According to ML-r²SCAN + spin-orbit coupling, Ca3 H10 Rb4 (I4/mmm, tetragonal) has a spin-orbit-induced spin splitting in the conduction band of 0.0 meV.
At the ML-r²SCAN + spin-orbit coupling level, Ge2 H22 N10 Se1 Te4 (P-1, triclinic) shows a spin-orbit-induced spin splitting in the conduction band of 0.0 meV.